C12H10CoN8 [P-1] | ML-r²SCAN+rVV10 shifted to the HSE06 gap | η_max of an ideal 0.5 μm thick solar cell (direct transitions only): 2.7 %